We used a machine-learned model to estimate what the named method would give for every value below; these are not calculations or measurements. Some random noise has been added.

With exchange and correlation described by ML-r²SCAN+rVV10, the relaxed work of adhesion for Pb(111) in contact with B-terminated aluminium diboride-structured VB₂(0001) across an interface containing 11.5 atoms of oxygen per square nanometre (remark: this method has passed no lab check, and failed one on pairs that react) is 1.24 J/m².
The ML-HSE result for the binding energy E_b (neutral defects, energy released on pairing) of a defect pair of a missing Al atom and a S dopant on an O site in theta-Al2O3 is about 3.96 eV.
Property: energy of segregation (dopant at the optimal interface site minus dopant in the semiconductor); system: a single sodium interstitial where a-Ho₂Si₂O₇ meets Si(001) (remark: an idealized interface; a learned potential made the glass); ML-r²SCAN value: about -4.0 eV.
In this work, the association energy (positive means attraction) for neutral defects for Cl on As's site next to Re on Ga's site in zinc-blende GaAs (F-43m) at the ML-HSE level is 0.2 eV.
The ML-r²SCAN+rVV10 result for the work of separation (relaxed separated slabs minus the joined interface, per unit area, with the impurity on its preferred side) of an overlayer of Ru(0001) on B-terminated aluminium diboride-structured ScB₂(11-21) with 9.5 atoms/nm² of oxygen at the buried interface (remark: this method has passed no lab check, and failed one on pairs that react) is 1.6 J/m².
The entry for the complex formed when an extra scandium atom between lattice sites joins the dopant-decorated vacancy Se4V in diamond cubic Si (Fd-3m) records the ML-HSE incremental binding energy (separate cluster and interstitial minus the combined complex, all neutral) as 1.03 eV.
We consider an antimony substitutional on oxygen next to an interstitial titanium atom in alpha-Al2O3 (R-3c, no. 167), for which the ML-HSE binding energy (positive if they attract) (between neutral defects) is 5.38 eV.
The value we adopt for the ML-r²SCAN work of separation (relaxed, with the impurity staying on whichever surface gives the lower energy) of rock salt-structured TiN(110) covered first with 7.9 atoms of fluorine per square nanometre and then with Ir(111) (remark: not checked against measurements) is 0.0 J/m².
With ML-HSE, the binding energy (positive if they attract) (between neutral defects) for a defect pair of niobium on the germanium site and cadmium on the silicon site in zinc-blende SiGe (F-43m, alloy with ordered site occupancy) is 1.1 eV.
The relaxed work of adhesion for the W(110)-on-C-terminated ζ-Fe2N-structured W₂C(110) interface carrying aluminum at a dose of 1.1e15 cm^-2 (remark: this method has passed no lab check, and failed one on pairs that react), according to ML-r²SCAN+rVV10, is about 2.99 J/m².
For an interstitial hydrogen atom at the boundary between Ge(111) and a film of Pt (fcc) (remark: an idealized interface), the segregation energy at the ML-r²SCAN level of theory is about -0.9 eV.
In the case of magnesium on a host lattice site at an interface site in the CaGe₂ (CaSi2 type)/Si(111) stack (remark: an idealized interface), the dopant segregation energy (best interface site relative to the semiconductor interior, negative if the interface is preferred) from ML-r²SCAN is -0.6 eV.
For the relaxed work of adhesion of an overlayer of Sr(111) on TaN-terminated ε-Fe2N-structured Ta₂N(-12-11) with hydrogen impurities at 1.3e15 cm⁻² at the buried interface (remark: this method has passed no lab check, and failed one on pairs that react), ML-r²SCAN+rVV10 yields 1.5 J/m².
In the case of the Sn(100)-on-wurtzite-structured GaN(10-10) interface carrying zirconium at 2/3 monolayer coverage (remark: this method failed its lab check), the relaxed work of adhesion from ML-r²SCAN+rVV10 is 2.30 J/m².
We report the ML-HSE Eb (neutral defects, energy cost of separating the pair) for the zirconium–platinum complex (Zr_Ge–Pt_Ge) in diamond-cubic germanium as 1.4 eV.
The segregation energy (final minus initial energy as the dopant leaves the semiconductor interior for the best interface site) that ML-r²SCAN assigns to a single lithium interstitial at the interface that Si(001) forms with a-ScTaO₄ (remark: an idealized interface; a learned potential made the glass) is about -2.14 eV.
Result for Sn on Si's site next to interstitial Au in beta-Si3N4 (P63/m), ML-HSE level, E_bind for neutral pair from neutral constituents (positive = bound): -0.1 eV.
